Estimated by a model fitted to DFT

1. monoclinic ZrO2 in P21/c, Y on Zr's site next to interstitial Fe: ML-predicted hybrid DFT (HSE06) (remark: shallow levels aren't counted) transition level above valence band (+1/0) 2.47 eV
2. 4H-carborundum, tin–gallium complex (Sn<sub>C</sub>–Ga<sub>Si</sub>): ML-estimated hybrid DFT (HSE06) (remark: shallow levels aren't counted) transition level below conduction band (+2/+1) 3.11 eV
3. α-quartz silicon(IV) oxide in P3<sub>2</sub>21, trigonal, antimony–sodium complex (Sb<sub>Si</sub>–Na<sub>Si</sub>): surrogate hybrid DFT (HSE06) (remark: shallow levels aren't counted) transition level above valence band (+1/0) 1.22 eV
4. θ-aluminum(III) oxide, zinc–hafnium complex (Zn<sub>Al</sub>–Hf<sub>Al</sub>): estimated hybrid DFT (HSE06) (remark: shallow levels aren't counted) transition level above valence band (+1/0) 0.45 eV
5. monoclinic hafnium(IV) oxide in P2<sub>1</sub>/c, monoclinic, scandium–nitrogen complex (Sc<sub>Hf</sub>–N<sub>O</sub>): estimated hybrid DFT (HSE06) binding energy (positive if they attract) (Fermi level at the conduction band's bottom) -0.4 eV
6. zinc monoxide (ZnO), copper–zirconium complex (Cu<sub>i</sub>–Zr<sub>Zn</sub>): ML-estimated hybrid DFT (HSE06) binding energy (positive if they attract) (Fermi level at the conduction band's bottom) -0.48 eV
7. elemental silicon (Si), Vac<sub>Si</sub>-mediated Co<sub>Si</sub> diffusion, charge state 0: surrogate hybrid DFT (HSE06) migration barrier 1.28 eV
8. anatase (titanium(IV) oxide), tin–beryllium complex (Sn<sub>Ti</sub>–Be<sub>Ti</sub>): estimated hybrid DFT (HSE06) binding energy (positive if they attract) (Be_Ti(-2) + Sn_Ti(0) → Be_Ti–Sn_Ti(-2)) 0.13 eV
9. quartz-type germanium(IV) oxide, cobalt–lanthanum complex (Co<sub>i</sub>–La<sub>Ge</sub>): ML-predicted hybrid DFT (HSE06) binding energy (positive if they attract) (La_Ge(-1) + Co_i(+1) → La_Ge–Co_i(0)) 1.23 eV
10. C in Fd-3m, Sn on C's site next to interstitial Mn: estimated hybrid DFT (HSE06) binding energy (positive if they attract) (Sn_C(0) + Mn_i(+1) → Sn_C–Mn_i(+1)) 0.72 eV
11. aluminium nitride (AlN), molybdenum–magnesium complex (Mo<sub>Al</sub>–Mg<sub>Al</sub>): surrogate hybrid DFT (HSE06) binding energy (positive if they attract) (Mg_Al(-1) + Mo_Al(+2) → Mg_Al–Mo_Al(+1)) 1.06 eV
12. zinc telluride (ZnTe), diffusion of interstitial ruthenium, charge state +2: ML-predicted DFT (r2SCAN) migration barrier 1.05 eV
13. rutile tin(IV) oxide, nitrogen–magnesium complex (N<sub>O</sub>–Mg<sub>Sn</sub>): ML-predicted hybrid DFT (HSE06) binding energy (positive if they attract) (Mg_Sn(0) + N_O(+2) → Mg_Sn–N_O(+2)) 3.76 eV
14. indium gallium zinc oxide (InGaZnO<sub>4</sub>) in P2/m, monoclinic, tungsten–phosphorus complex (W<sub>In</sub>–P<sub>Ga</sub>), ordered alloy: ML-estimated hybrid DFT (HSE06) binding energy (positive if they attract) (P_Ga(+2) + W_In(+3) → P_Ga–W_In(+5)) -1.34 eV
15. rhombohedral lanthanum aluminium oxide in R-3c, rhombohedral, zirconium–niobium complex (Zr<sub>Al</sub>–Nb<sub>Al</sub>): ML-estimated hybrid DFT (HSE06) binding energy (positive if they attract) (Nb_Al(0) + Zr_Al(+1) + e⁻ → Nb_Al–Zr_Al(0)) 0.32 eV
16. gallium mononitride (GaN), pair made of vanadium at an interstitial site and oxygen at an interstitial site: ML-predicted hybrid DFT (HSE06) (remark: shallow levels aren't counted) transition level above valence band (0/-1) 2.95 eV
17. cubic scandium sesquioxide, nitrogen–indium complex (N<sub>O</sub>–In<sub>Sc</sub>): estimated hybrid DFT (HSE06) (remark: shallow levels aren't counted) transition level above valence band (+4/+2) 1.27 eV
18. ordered Hf<sub>0.5</sub>Zr<sub>0.5</sub>O<sub>2</sub> in Pc, monoclinic, vacancy–tantalum complex (Vac<sub>O</sub>–Ta<sub>Zr</sub>), ordered alloy: estimated hybrid DFT (HSE06) (remark: shallow levels aren't counted) transition level below conduction band (-3/-5) 0.07 eV
19. gallium monoarsenide (GaAs), nickel–carbon complex (Ni<sub>i</sub>–C<sub>Ga</sub>): ML-predicted hybrid DFT (HSE06) binding energy (positive if they attract) (C_Ga(+1) + Ni_i(0) → C_Ga–Ni_i(+1)) 0.39 eV
20. indium monophosphide (InP), potassium–nickel complex (K<sub>i</sub>–Ni<sub>In</sub>): estimated hybrid DFT (HSE06) (remark: shallow levels aren't counted) transition level above valence band (+1/0) 0.02 eV
21. wurtzite beryllium monoxide, selenium–nitrogen complex (Se<sub>O</sub>–N<sub>O</sub>): ML-predicted hybrid DFT (HSE06) (remark: shallow levels aren't counted) transition level above valence band (0/-1) 3.29 eV
22. β-Ga2O3 in C2/m, Zn on Ga's site next to interstitial Co: surrogate hybrid DFT (HSE06) (remark: shallow levels aren't counted) transition level above valence band (+2/+1) 0.4 eV
23. zircon-type ZrSiO<sub>4</sub>, Vac<sub>O</sub>-mediated Cl<sub>O</sub> diffusion, charge state +1: estimated DFT (r2SCAN) migration barrier 4.2 eV
24. c-diindium trioxide, germanium–beryllium complex (Ge<sub>In</sub>–Be<sub>In</sub>): ML-hybrid DFT (HSE06) binding energy (positive if they attract) (Fermi level at the host's own trapped hole's level) -0.49 eV
25. beta-Si3N4 in P63/m, La on Si's site next to Li on Si's site: ML-hybrid DFT (HSE06) binding energy (positive if they attract) (Fermi level at the conduction band's bottom) -1.22 eV
26. fluorite calcium difluoride, manganese–indium complex (Mn<sub>i</sub>–In<sub>Ca</sub>): ML-hybrid DFT (HSE06) (remark: shallow levels aren't counted) transition level below conduction band (-1/-2) 0.57 eV
27. cadmium(II) telluride (CdTe), strontium–iron complex (Sr<sub>Cd</sub>–Fe<sub>Cd</sub>): ML-predicted hybrid DFT (HSE06) binding energy (positive if they attract) (Fe_Cd(0) + Sr_Cd(0) → Fe_Cd–Sr_Cd(0)) 0.13 eV
28. fluorite ceria, substitutional Cu impurity at the Ce site adjacent to the H interstitial: ML-estimated hybrid DFT (HSE06) binding energy (positive if they attract) (between neutral defects) 3.58 eV
29. 2H-tungsten(IV) sulfide, vacancy–strontium complex (Vac<sub>S</sub>–Sr<sub>W</sub>): ML-estimated hybrid DFT (HSE06) binding energy (positive if they attract) (Sr_W(-1) + v_S(0) → Sr_W–v_S(-1)) 1.17 eV
30. germanium (Ge), aluminum–silver complex (Al<sub>Ge</sub>–Ag<sub>Ge</sub>): ML-predicted hybrid DFT (HSE06) (remark: shallow levels aren't counted) transition level above valence band (-1/-2) 0.46 eV